Surrogate-model predictions

| Crystal | Method | Remark | Work per unit area to separate the interface into two free surfaces [J m⁻²] |
|---|---|---|---|
| NaTl-type LiGa(110) deposited on orthorhombic PdP2O6(010) | ML-estimated r²SCAN+rVV10 | this method failed a lab check: work of separation | 1.43 |
| tetragonal Ta2Se(001) deposited on marcasite-type CuSe2(010) | ML-estimated r²SCAN+rVV10 | - | 0.39 |